Rough figures, taken from calculations and perturbed at random

Crystal  Symmetry  System  Theory  Remark  Result
4H-silicon carbide  -  Ga_Si–O_C center  approximate HSE06  -  (0/−) acceptor level above the valence band 2.66 eV
aluminum nitride  -  C_N–O_N center  approximate HSE06  -  (0/2−) transition level above the valence band 5.65 eV
silicon  -  Se_Si–O_i center  approximate HSE06  -  (+/0) donor level above the valence band 0.96 eV
gallium nitride  -  As_N–O_N center  approximate HSE06  -  (2+/+) double donor level above the valence band -0.24 eV
m-zirconia  -  point defect Sc_Zr  approximate HSE06  the host may rearrange around Sc_Zr(+1)  (+/0) donor level above the valence band 0.18 eV
monoclinic hafnium oxide  P21/c  Sn_Hf–Vac_Hf center  approximate HSE06  the host may rearrange around Sn_Hf–v_Hf(-2); Sn_Hf–v_Hf(-4) may not be converged; Sn_Hf–v_Hf can rearrange into a lower defect  (2−/4−) transition level above the valence band 2.36 eV
ordered Hf0.5Zr0.5O2  Pc  Ta_Hf–Y_Zr center, alloy with ordered site occupancy  approximate HSE06  -  (0/−) acceptor level above the valence band 4.82 eV